Estimates, from a fitted model

Columns: ML-estimated bandgap [electron volts]; ML-estimated compression modulus [GPa]; ML-estimated melting temperature T_m [K]
As3 Bi1 K4 Se7: 1.15 19.5 833
In0.2Ga1.8HgSe4: 1.89 39.8 1153
Ga1 K1 Si1 Te4: 1.54 17.2 911
KF0.96Cl0.04 (Fm-3m): 10.05 30.9 1116
Cl6 Se2 Zn3 Zr1: 2.82 23.4 845
Cs2 Hg3 Te4: 1.82 19.2 900
Cd1 Sb2 Si1: 0.99 56 824
MoS0.72Se1.28: 1.68 49.8 1463
Ge2 Ni1 O6 Pb1: 3.20 94 1424
CsPbI0.2Br2.8: 2.31 14.7 811
thallium cadmium bromide Tl4CdBr6: 3.14 18.1 617
NaTa2PS10: 1.95 21.1 984
iron tungsten oxide Fe2W3O8: 1.10 154 1667
Cd1 O7 P2 Sr1: 5.28 70 1487
GdFe1.4Cr0.6BiO6 (Pnma): 1.80 132 1575
F2 O3 Si2: 8.92 28.8 783
B8 Hg12 O58 Si17: 4.29 110 1223
KCO0.02N0.98: 5.99 15.2 519
AsXeCl6NF6: 3.36 9.3 268
cesium calcium thulium bromide CsCa0.99Tm0.01Br3: 6.61 17.4 1072
FeSb2S: 0.33 74 1109
LiAuN4O12: 3.10 14.9 417
Ge4 N6 S1: 3.13 118 1446
Si0.8Tl0.2O2 (P3_221): 4.69 55 1294
Al1 N1 O2 Pb2: 2.03 48.3 1226
lithium tin lead selenide Li2SnPbSe4 (I-42m): 1.32 35.2 1032
Ce1.8Dy0.2Te4Cl2O11: 2.95 51 1216
CuInSe0.33S1.67: 1.34 66 1284
O9 Se3 Si1 Zn1: 5.17 43.9 904
Ge0.2Sn0.8S: 1.28 34.8 950
K1 Se2 Sm1: 2.95 37.8 1691
Co5 Nb11 O30: 2.31 169 1773